ML-DFT (r2SCAN) predicts that Ba₂Si₅N₈ (No. 31) has a K_0 of 171 GPa.
ML-HSE06 + SOC predicts that the junction between Ga₀.₅In₀.₅As and Ga₀.₉₃₇₅Al₀.₀₆₂₅Sb (substrate: InP(110)) (remark: this method failed a lab check) has a valence band discontinuity ΔE_v (positive if higher in In₀.₅Ga₀.₅As) of -0.9 eV.
ML-DFT (r2SCAN) gives a Zr₃Pt electrode on SiO₂ (remark: a learned potential made the glass; this method failed a lab check) a Φ_m,eff of 3.6 eV.
ML-r2SCAN+rVV10 with HSE06 band edges predicts that monolayer BiOCl on Ta(100) (remark: this method failed a lab check) has a barrier height Φ_Bn of -0.6 eV.
ML-DFT (r2SCAN) gives Y₀.₄₉Nb₀.₃₅Ti₀.₁₆O₁.₉₃ glass (remark: a learned potential made the glass) a DC dielectric constant of 22.
ML-r2SCAN+rVV10 with HSE06 band edges predicts that TiSe₂(0001)/Ba₂ZnBi₂(010) (remark: this method failed a lab check) has a barrier height Φ_Bn of 0.5 eV.
ML-DFT (r2SCAN) predicts that Mg5NiO6 (C2/m) has an average electron effective mass of 15 m_0.
ML-DFT (r2SCAN) gives VCuSb (No. 139) a plasma frequency ω_p of 3.6 eV.
ML-DFT (r2SCAN) predicts that the (001) surface of HfSnO4 (I-4m2) has a surface energy per unit area of 1.3 J/m^2.
an ML model of a dielectric-dependent hybrid + SOC predicts that the junction between SrSnO₃ and KTaO₃ (substrate: Ba₀.₅Sr₀.₅TiO₃(001)) (remark: this method failed a lab check) has a valence band discontinuity ΔE_v (positive if higher in SrSnO₃) of -0.4 eV.
ML-r2SCAN+rVV10 gives the Sb(01-12)/1L Sb₂Te₃ junction a W_ad (unrelaxed) of 0.4 J/m^2.
ML-r2SCAN+rVV10 predicts that the Ag(100)/1L ZrS₂ junction has a W_ad (unrelaxed) of 0.9 J/m^2.
ML-hybrid DFT (HSE06) predicts that SrMgHf₂N₄ (No. 99) has an estimated band gap of 1.9 eV.
ML-r2SCAN+rVV10 with HSE06 band edges gives Cu₂ZnSiTe₄(001) covered by SrO(100) a valence band discontinuity ΔE_v (positive if higher in SrO) of -2.0 eV.
ML-r2SCAN+rVV10 gives BaYAgTe₃ (No. 63) an average LTC at 300 K excluding isotope scattering, from r2SCAN Boltzmann transport calculations of 1.4 W/m-K.
ML-DFT (r2SCAN) gives the (10-14) surface of Y8GeSe4S3 (R-3m) a WF of 2.7 eV.
ML-r2SCAN on a learned potential's paths gives V_Ti migration in Ti₇P₂S₂ (No. 44) (path: the easiest) an activation barrier for hopping of 1.6 eV.
ML-r2SCAN+rVV10 with HSE06 band edges gives the K(110)/PbF₂(111) (fluorite type) interface a barrier height Φ_Bn of 0.9 eV.
ML-r2SCAN, quasi-harmonic to first order predicts that AlGeAs (No. 160) has a r²SCAN orientation-averaged coefficient of linear thermal expansion at 300 K of 5 10⁻⁶/K.
ML-r2SCAN+rVV10 predicts that C₁₄H₂₀N₂BiO₈Se₂ (No. 2) has a hole effective mass of 7 m_0.
ML-r2SCAN+rVV10 gives the NiAl(110)/1L WSSe (S side down) junction a W_ad (unrelaxed) of 0.7 J/m^2.
ML-HSE06 + SOC gives the junction between AlP₀.₈₁₂₅As₀.₁₈₇₅ and GaAs (substrate: GaAs(001)) (remark: this method failed a lab check) a valence band discontinuity ΔE_v (positive if higher in AlAs₀.₁₈₇₅P₀.₈₁₂₅) of -0.8 eV.
ML-r2SCAN+U gives Sr₂CaCr₉O₁₂ (No. 2) an estimated band gap of 1.4 eV.
ML-DD-RSH-CAM gives Zr substituting for Y in Ca₃Y₂Sb₄ (No. 7) (remark: further charges may be stable) a donor level (0/+) above E_v of 0.3 eV.
ML-DFT (r2SCAN) gives the amorphous SiO₂/HfO₂ interface modified by an oxide layer of 50 at.% Al and 50 at.% U on a cation basis (remark: a learned potential made the glass; this method failed a lab check; the HfO2 is largely crystalline) a ΔVt of -0.01 V.
ML-r2SCAN+rVV10 with HSE06 band edges gives YNi₂(111)/tetragonal ZrO₂(100) (remark: this method failed a lab check) a barrier height Φ_Bn of 1.2 eV.
ML-r2SCAN+rVV10 with HSE06 band edges predicts that Si(100) covered by YCuO₂(11-22), coincidence cell 2 has a valence band discontinuity ΔE_v (positive if higher in YCuO₂) of -1.6 eV.
ML-r2SCAN+rVV10 gives P63/mcm Ti5Si3(10-10) on P63/mmc NbSe2(0001) (remark: this method failed a lab check) a work of separation of 2.8 J/m^2.
ML-DD-RSH-CAM predicts that Se on As's site in CsSr4YAs4 (Fmmm) (remark: further charges may be stable) has a donor level (0/+) above E_v of 1.8 eV.
ML-DFT (r2SCAN) predicts that HfCo₄Rh (No. 216) has a shear modulus G of 78 GPa.
ML-hybrid DFT (HSE06) predicts that ordered Cs₁.₂K₁.₈GeF₇ (No. 14) has an estimated band gap of 7.9 eV.
ML-r2SCAN+rVV10 gives Zn2SnAs3 (Cc) a formation energy from the elements of -0.2 eV/atom.